Neural-network predictions for possibly hypothetical materials (not simulated directly).

[ML-r²SCAN] melt-quenched amorphous 51.6HfO2-18.1Ta2O5-11Al2O3-19.4ZrO2 (mol%) (remark: a learned potential made the glass): static relative permittivity = 17.9
[ML-r²SCAN] amorphous Mg59Ta26Al15 oxide (remark: a learned potential made the glass): static relative permittivity = 13.0
[ML-r²SCAN] melt-quenched amorphous 72.9La2O3-14Al2O3-13.1ZnO (mol%) (remark: a learned potential made the glass): static relative permittivity = 23.8
[ML-r²SCAN] amorphous H20Co43Ga23B14 at 2.545 g/cm³ (remark: a learned potential made the glass): static relative permittivity = 16.0
[ML-r²SCAN] melt-quenched amorphous 62PbO-38ZnO (mol%) (remark: a learned potential made the glass): static relative permittivity = 17.9
[ML-r²SCAN] melt-quenched amorphous Si0.59Sr0.32La0.09O1.23N0.27 (remark: a learned potential made the glass): static relative permittivity = 10.1
[ML-r²SCAN] melt-quenched amorphous Mg0.43Hf0.28Y0.24Te0.05O0.818N0.421 (remark: a learned potential made the glass): static relative permittivity = 17.7
[ML-r²SCAN] amorphous Zn68Si17Ga15 oxide (remark: a learned potential made the glass): static relative permittivity = 10.6